In place of calculations or measurements, all entries below give a machine-learned model's estimate of what the named method would yield. Some random noise has been added.

Within the estimated r2SCAN+rVV10 approximation, the work of separation for Cu (001)/N-ended tungsten carbide-type TaN (10-12) with B at a coverage of 1/2 ML between film and substrate (remark: this method has passed no lab check, and failed one on pairs that react) takes the value 2.23 J m-2.
The value we adopt for the estimated HSE06 binding energy (neutral pair from neutral constituents, isolated defects minus complex) of the Hf-C pair (Hf_i–C_i) in quartz (silicon dioxide) (#154) is about 4.4 eV.
At the estimated r2SCAN level, the interface segregation energy for the Zr interstitial at an interface site in the a-Sc0.9Si0.1O1.55/Ge (001) stack (remark: an idealized interface; a learned potential made the glass) is about -5.9 eV.
If estimated HSE06 is used for the (Hf_i–Cd_Ge) defect complex in diamond-cubic germanium, the resulting binding energy (positive if they attract) (between neutral defects) is 1.8 eV.
Note that the estimated HSE06 stepwise interstitial binding energy for the Al4V complex in diamond cubic Si (Fd-3m) after capturing an extra Hf atom between lattice sites (remark: all defects neutral) is 1.52 eV.
With estimated HSE06, the neutral-interstitial binding energy for a single Mo interstitial attached to a dopant-vacancy complex of composition Ga4V in Si is 1.7 eV.
Here the binding energy (positive if they attract) (between neutral defects) for an As atom occupying an Al lattice site neighboring an interstitial Cr atom (As_Al–Cr_i) in θ-aluminum oxide (No. 12) is given by estimated HSE06 as about 3.0 eV.
For Ir (001) bonded to TiN (001) with an amount of Mn equivalent to 0.55 ML in between (remark: not checked against measurements), the estimated r2SCAN relaxed separation work is about 2.7 J m-2.
We consider the complex formed by a vanadium substitutional on silicon and a manganese substitutional on silicon in 4H-SiC, for which the estimated HSE06 pair binding energy (neutral pair from neutral constituents, energy cost of separating the pair) is about 3.0 eV.
Density functional theory with estimated r2SCAN puts the minimum segregation energy (interface minus semiconductor interior, at the most favourable site) for the Sb_Si substitutional defect at the interface between Eu and Si (001) (remark: an idealized interface) at -4.4 eV.
[estimated HSE06] The E_bind for neutral defects (positive means attraction) for the complex formed by a Nb atom occupying a Ge lattice site and a Cd atom occupying a Ge lattice site in zinc-blende SiGe (atomically ordered alloy) is 1.53 eV.
Based on estimated HSE06, the pairing energy (energy released on pairing) for neutral pair from neutral constituents for Te on O's site next to vanadium on Al's site in theta-Al2O3 (C2/m) is estimated at about -0.5 eV.
Turning to Bi (0001) on B-ended HfB2 (0001) with 4.5e14 Mn atoms per square centimetre between them (remark: this method has passed no lab check, and failed one on pairs that react), the estimated r2SCAN+rVV10 relaxed separation work amounts to 2.0 J m-2.
Using estimated r2SCAN, we find that the segregation energy per atom (most stable interface position minus a position inside the semiconductor) for S on a host lattice site at the buried interface of Zn-covered Ge (001) (remark: an idealized interface) is -3.0 eV.
We consider the complex formed by an interstitial Mo atom and substitutional As (Mo(i)–As(Ge)) in Ge, for which the estimated HSE06 binding energy (positive if they attract) (between neutral defects) is 0.2 eV.
Method: estimated r2SCAN; property: interface segregation energy (lowest-energy interface site minus semiconductor bulk site); structure: substitutional Te where alpha-FeSi2 meets Si (001) (remark: an idealized interface); value: about -1.93 eV.
